| Formula | Space group | System | Functional | Remark | Result |
|---|---|---|---|---|---|
| tetragonal Mo₅ReV₂ | I4/mmm | - | ML-r2SCAN | - | predicted VBM–CBM gap 0.00 eV |
| Ga₀.₈₇₅Al₀.₁₂₅As/Ga₀.₃₇₅In₀.₆₂₅As heterojunction, (001) orientation, at the in-plane lattice constant of InAs | - | - | ML-HSE06 + SOC | this method failed a lab check | valence band discontinuity ΔEv (positive if higher in Al₀.₁₂₅Ga₀.₈₇₅As) 0.15 eV |
| Ir(111)/BiOI monolayer junction | - | - | ML-r²SCAN+rVV10 with HSE06 band edges | this method failed a lab check | electron Schottky barrier -0.29 eV |
| Rh(111) on SrF2(110) (fluorite structure) | - | - | ML-r²SCAN+rVV10 with HSE06 band edges | - | electron Schottky barrier 4.37 eV |
| monoclinic Br₄F₂NpPd₂ | C2/m | - | ML-r²SCAN+rVV10 | - | electron effective mass 4.0 mₑ |
| monoclinic FHHgO(100) slab | P2₁/c | from the bulk band edges | ML-r²SCAN+rVV10 | - | ionization energy 6.84 eV |
| monoclinic Bi₂Se₃O₁₀(111̄)/cubic BaSnO₃(110) interface | - | - | ML-r²SCAN+rVV10 with HSE06 band edges | - | valence band discontinuity ΔEv (positive if higher in Bi₂Se₃O₁₀) -0.04 eV |
| In4GeS4 | I-4m2 | - | ML-r²SCAN+rVV10 | - | directionally averaged lattice thermal conductivity κl at 300 K for a monoisotopic composition (Peierls–Boltzmann equation, r2SCAN) 4.9 W/(m·K) |
| triclinic BeMn₂O₁₄P₄ | P1 | - | ML-r²SCAN+U and HSE06 | - | static relative permittivity 6.7 |
| a-SiO₂–Ta₂O₅–Y₂O₃ (68.4 mol% SiO₂, 23.7 mol% Ta₂O₅, 7.9 mol% Y₂O₃) | - | - | ML-r2SCAN | a learned potential made the glass | predicted band gap Eg including band-tail states 3.98 eV |
| orthorhombic DyGe₂Pt(001) slab | Immm | - | ML-r²SCAN+rVV10 | - | specific surface energy 1.42 J m⁻² |
| Ag(001) on GaN(11−20) (wurtzite structure) | - | - | ML-r²SCAN+rVV10 | this method failed a lab check | interfacial work of separation 1.23 J m⁻² |
| Fe2MoO5 | C2/m | (10-1) surface | ML-r2SCAN | - | ionization energy 4.54 eV |
| BLaO₅Si stillwellite | P3₁ | Te_O defect | ML-HSE06 | further charges may be stable | (0/-1) defect level above the top of the valence band 5.01 eV |
| RbYS2 | R-3m | P on S's site | ML-HSE06 | further charges may be stable | (+1/0) defect level above the top of the valence band 0.95 eV |
| hexagonal RuTa₂(101̄0) slab | P6₃/mmc | - | ML-r2SCAN | - | electron work function 4.31 eV |
| a-Al₂O₃–SiO₂–HfO₂ (34.2 mol% Al₂O₃, 36.2 mol% SiO₂, 29.5 mol% HfO₂) | - | - | ML-r²SCAN+rVV10 | a learned potential made the glass | Young modulus 121 GPa |
| orthorhombic BaPd(010)/rhombohedral CdCl₂(0001) | - | - | ML-r²SCAN+rVV10 with HSE06 band edges | this method failed a lab check | electron Schottky barrier 0.09 eV |
| rhombohedral CaGa₂Ir₂Ni₂ | R3̄ | - | ML-r2SCAN | - | bulk resistivity at room temperature 43.7 μΩ-cm |
| Y₃Hf/a-HfO₂ interface | - | - | ML-r2SCAN | a learned potential made the glass; this method failed a lab check | EWF 3.31 eV |
| orthorhombic Cd₅ClHSe₆Zn | Pmn2₁ | - | ML-r²SCAN+rVV10 | - | predicted VBM–CBM gap 1.34 eV |
| Tl(0001)/BaO(001) | - | - | ML-r²SCAN+rVV10 | this method failed a lab check | interfacial work of separation 0.53 J m⁻² |
| tetragonal Ag₆Bi₂In(103) slab | I4/mmm | - | ML-RPBE | - | ΔE_S (RPBE) -0.30 eV |
| cubic NiRu₂Sn | Fm3̄m | - | ML-r2SCAN | - | plasma energy 4.73 eV |
| a-Ti₀.₉₁Si₀.₀₉O₁.₂₆N₀.₄₉ | - | - | ML-r²SCAN+rVV10 | a learned potential made the glass | Young modulus 149 GPa |
| rhombohedral Al₃O₆Rh | R3 | - | ML-r²SCAN+rVV10 | - | bulk modulus B0 261 GPa |
| cubic F₁₀NaSc₃ | Fm3̄m | at 300 K | ML-r2SCAN | - | isotope-pure lattice thermal conductivity (LTC) 2.49 W/(m·K) |
| La5PtIn2 | Pbam | (041) surface | ML-r2SCAN | - | electron work function 3.08 eV |
| monoclinic Br₄FrTlZn | P2₁/m | - | ML-r²SCAN+rVV10 | - | formation enthalpy -1.32 eV atom⁻¹ |
| a-SnO₂–GeO₂–In₂O₃ (49.1 mol% SnO₂, 36.6 mol% GeO₂, 14.3 mol% In₂O₃) | - | - | ML-r²SCAN+rVV10 | a learned potential made the glass | Young modulus 104 GPa |
| trigonal PtS₂(0001)/SnSe(100) (Pnma) interface | - | - | ML-r²SCAN+rVV10 with HSE06 band edges | - | valence band discontinuity ΔEv (positive if higher in PtS₂) -0.72 eV |
| monoclinic C₁₂H₁₁BrN₂O₈ | P2₁/m | - | ML-r²SCAN+rVV10 | - | predicted VBM–CBM gap 2.74 eV |